According to ML-r2SCAN+rVV10, Bi2Al2TeS5 in P6_3mc has a formation enthalpy of -0.74 eV/atom.

According to ML-DFT-r2SCAN, the (10-11) surface of Hf3Ta2Ga3 in P63/mcm has an adsorption energy E_ads of O at the r2SCAN level of -3.33 eV.

According to ML-r2SCAN+rVV10, Na2UPu2S6 in C2/m has an average lattice thermal conductivity κL at 300 K without isotope scattering (Boltzmann transport equation, r2SCAN) of 2.28 W/mK.

According to ML-r2SCAN+U, Li2CuSe2O8 in P-1 has a predicted bandgap energy of 2.53 eV.